Values estimated by a neural network for real and hypothetical materials (not simulated directly):

[ML-r2SCAN+rVV10] Mo(110)/SnO(001) (litharge type) stack (remark: this method failed a lab check): ideal work of separation = 1.7 J/m^2
[ML-r²SCAN] AlAsO4 (011) (#14): IP = 8.4 eV
[ML-r²SCAN] SnAu2S2 (#1): mh* = 0.6 m0
[ML-r²SCAN] LaCrO5H (#14), absolute temperature 300 K: lattice thermal conductivity κl in the absence of isotopic disorder = 1.8 W/m·K
[ML-r²SCAN] K16Ti15OsS40 (P1): estimated electronic band gap = 0.6 eV
[ML-r2SCAN+U] MnRa4F10 (#87): estimated electronic band gap = 4.7 eV
[ML-HSE06] In3LiP2S2 (#42): ion-clamped dielectric constant = 6.6
[ML-HSE06 with spin–orbit coupling] As/Ge0.9375Si0.0625, strained to Si0.25Ge0.75 (001) (remark: this method failed a lab check): valence band offset ΔEv (positive if lower in Si0.0625Ge0.9375) = -0.7 eV
[ML-r2SCAN+rVV10] 1L-TiS3 in contact with VTe2: unrelaxed interfacial cleavage energy = 0.3 J/m^2
[ML-r2SCAN with HSE06 band edges] ordered Mg0.5Zn0.5O (#166), F substitutional on O (remark: further charges may be stable): E(1-/0) - E_VBM = 4.6 eV
[an ML model of a dielectric-dependent hybrid with spin–orbit coupling] β-Al0.5In0.25Ga1.25O3/β-Al0.5Ga1.5O3 on β-In2O3(010) (remark: this method failed a lab check): valence band offset ΔEv (positive if lower in β-Al0.5Ga1.5O3) = 0.0 eV
[ML-r²SCAN] ReKO4 (10-2) (#14): IP = 7.7 eV
[ML-r²SCAN] AlNO4 (I-4), at 300 K: lattice thermal conductivity κl in the absence of isotopic disorder = 2.8 W/m·K
[ML-r2SCAN+rVV10] 1L-WSi2N4 in contact with Pd(111): unrelaxed interfacial cleavage energy = 0.6 J/m^2
[ML-r2SCAN+D4] In4K6GeTe10 (#65): estimated electronic band gap = 1.4 eV
[ML-r2SCAN with hybrid band edges] amorphous Nb0.6Sc0.4O1.8N0.2 on 4H-SiC (remark: a learned potential made the glass; this method failed a lab check): conduction band offset ΔEc (positive if lower in 4H-SiC) = -0.4 eV
[ML-r2SCAN+rVV10] ordered MgIn0.75Ga0.25Cl4 (100) (#1): γ_surf = 0.2 J/m^2
[ML-r2SCAN, quasi-harmonic to first order] Ni3Mo4Si5 (#38): direction-averaged linear expansion coefficient αL(300 K) computed with the r2SCAN functional = 8 ppm/°C
[ML-r2SCAN+rVV10] Ti–Zn–H glass (43 at.% Ti, 42 at.% Zn and 15 at.% H, density 2.428 g/cm³) (remark: a learned potential made the glass): per-atom formation energy = 0.0 eV atom⁻¹
[ML-r²SCAN] NiScYGe5 (#26): modulus of rigidity (G) = 58 GPa
[ML-r²SCAN] SiZnOx glass (Si:Zn = 56:44) (remark: a learned potential made the glass): ΔE_form = -2.6 eV atom⁻¹
[ML-HSE06 with spin–orbit coupling] InP0.125As0.875/InP, strained to InP (110) (remark: this method failed a lab check): conduction band offset ΔEc (positive if lower in InAs0.875P0.125) = 0.3 eV
[ML-r2SCAN with HSE06 band edges] lithiowodginite (Ta3LiO8), W substitutional on Ta (remark: further charges may be stable): E(0/1+) - E_VBM = 3.9 eV
[ML-r2SCAN+rVV10] ZrZn2Ba2N4 (#12): E_form = -0.9 eV atom⁻¹